Please note that all values here are machine-learned estimates of the indicated method's results, not actual calculations or measurements. Some random noise has been added.

In the surrogate HSE06 description of an interstitial O atom and an extra Sc atom between lattice sites in adjacent positions in the bixbyite Sc2O3 lattice, the pair binding energy (energy of the isolated neutral defects minus that of the neutral pair) is 5.8 eV.
Here the dopant segregation energy for an interstitial Nb atom at the plane of contact between Nb3Ge (A15) and Si(111) (remark: an idealized interface) is given by surrogate r2SCAN as -3.3 eV.
This section concerns a single Y atom replacing Ge immediately neighbouring interstitial Pd in SiGe, ordered as zinc blende (the real alloy is random), whose pair dissociation energy (energy needed to split the neutral pair into isolated neutral defects) in surrogate HSE06 is about 2.2 eV.
System: the Pt(111)/Li2O(111) (antifluorite structure) stack with an amount of Cl equivalent to 1/4 ML between the layers (remark: not checked against measurements); functional: surrogate r2SCAN; work of separation: about 0.2 J/m2.
Density functional theory with surrogate r2SCAN puts the bulk-to-interface segregation energy for Te at a site normally held by Ge at the buried interface of YGa6-covered Ge(001) (remark: an idealized interface) at -1.3 eV.
System: Be at a site normally held by Ge at the Al/Ge(111) interface (remark: an idealized interface); functional: surrogate r2SCAN; segregation energy: -0.4 eV.
Within surrogate HSE06, the pair binding strength (energy by which the neutral pair lies below its separate neutral constituents) for the nearest-neighbour configuration of the H_i defect and interstitial Ni in fluorite CaF2 comes to 1.4 eV.
For a system consisting of Au(001) on PtCoO2(01-12) (delafossite structure) with S impurities at 2.3e14 cm⁻² trapped beneath the film (remark: this method has passed no lab check, and failed one on pairs that react), the surrogate r2SCAN+rVV10 film-substrate work of separation (including relaxation, with the impurity remaining on the surface where it is more stable) is about 1.4 J/m².
Entry for a single Sb atom replacing Si in the interfacial region of YIn3 (relaxed from COD 1539399)/Si(001) (remark: an idealized interface): surrogate r2SCAN dopant segregation energy (positive if the dopant prefers the semiconductor interior to every interface site) = about -1.4 eV.
At the surrogate r2SCAN level, the dopant segregation energy (best interface site relative to the semiconductor interior, negative if the interface is preferred) for a single S interstitial where V3Ge meets Si(001) (remark: an idealized interface) is -0.4 eV.
With the surrogate r2SCAN functional, the segregation energy per atom (most stable interface position minus a position inside the semiconductor) for Cr (bcc) on Si(111) with interstitial O at the interface (remark: an idealized interface) works out to about -0.29 eV.
Using surrogate HSE06, we find that the binding energy (cost of moving the two defects far apart, all species neutral) for SiGe (F-43m) with Sc occupying one Si site sitting right next to the Zn_Si substitutional defect is 0.6 eV.
For an extra Ta atom between lattice sites at the interface between Ni2B and Si(111) (remark: an idealized interface), the surrogate r2SCAN segregation energy per dopant atom is -2.15 eV.
Turning to substitutional B on the Si site at an interface site in the amorphous La0.6Sc0.4O1.5/SiGe(001) stack (remark: an idealized interface; a learned potential made the glass), the surrogate r2SCAN segregation energy amounts to -0.4 eV.
The entry for the amorphous La0.8Si0.2O1.6/Si(001) interface with a single Pd interstitial (remark: an idealized interface; a learned potential made the glass) records the surrogate r2SCAN interface segregation energy (lowest-energy interface site minus semiconductor bulk site) as -0.1 eV.
System: the 1NN complex of Ga at a site normally held by Si with In at a site normally held by Si in silicon; functional: surrogate HSE06; binding energy (separated minus paired, all defects neutral): about 0.35 eV.
For the Mo_i defect at the SiGe(001) face beneath a layer of LaSi2 (ThSi2 type) (remark: an idealized interface), the segregation energy expected from surrogate r2SCAN is -1.5 eV.
The pairwise binding energy for the Au_i defect directly beside an interstitial Ti atom in zircon, ZrSiO4 (remark: all defects neutral), according to surrogate HSE06, is about 2.5 eV.
